Machine-learning estimates for known or invented materials:

We ran ML-r²SCAN on a (30-2)-oriented surface of C2Cl4F2 [P21/c] (from the bulk band edges) and found that its ionization potential is 7.79 eV.
When a (110)-oriented surface of CdO6SiTe [P42nm] (from the bulk band edges) is calculated with ML-HSE, the ionization potential is 8.78 eV.
We ran ML-HSE on a (01-1)-oriented surface of scandium vanadate [P-1] (from the bulk band edges) and found that its ionization potential is 8.80 eV.
We ran ML-r2SCAN+rVV10 on a (10-14)-oriented surface of Ba3P2Te6 [R-3c] (from the bulk band edges) and found that its ionization potential is 4.62 eV.
When a (0001)-oriented surface of FeO6PaPt [P-31c] (from the bulk band edges) is calculated with ML-r2SCAN+U, the ionization potential is 7.39 eV.
We ran ML-HSE on a (100)-oriented surface of NbO8P2Rb [P21/m] (from the bulk band edges) and found that its ionization potential is 7.82 eV.
We ran ML-r2SCAN+U on a (100)-oriented surface of calcium manganese pyrophosphate [P-1] (from the bulk band edges) and found that its ionization potential is 7.20 eV.
We ran ML-r²SCAN on a (101)-oriented surface of CrSmTe3 [Pnma] (from the bulk band edges) (remark: 4f levels left out) and found that its ionization potential is 4.89 eV.
We ran ML-HSE on a (011)-oriented surface of MgO6VZn2 [P21/c] (from the bulk band edges) and found that its ionization potential is 7.63 eV.
We ran ML-HSE on the (110) surface of GeS2 [Ibam] (from the bulk band edges) and found that its ionization potential is 6.98 eV.
We ran ML-HSE on the (31-1) surface of TlNa7Cu2O6 [C2/m] (from the bulk band edges) and found that its ionization potential is 4.14 eV.
We ran ML-r²SCAN on a (1-11)-oriented surface of CaO8Se2U [P-1] (from the bulk band edges) and found that its ionization potential is 7.24 eV.
We ran ML-HSE on a (01-12)-oriented surface of Al2O12Te3 [R-3] (from the bulk band edges) and found that its ionization potential is 10.00 eV.
When a (010)-oriented surface of AsN6PSr4 [Cmce] (from the bulk band edges) is calculated with ML-HSE, the ionization potential is 2.49 eV.
We ran ML-HSE on a (11-1)-oriented surface of AgO6SiTe [C2/c] (from the bulk band edges) and found that its ionization potential is 8.16 eV.
When a (041)-oriented surface of B9Co3La3O23Zr [Cmme] (from the bulk band edges) is calculated with ML-r2SCAN+U, the ionization potential is 5.98 eV.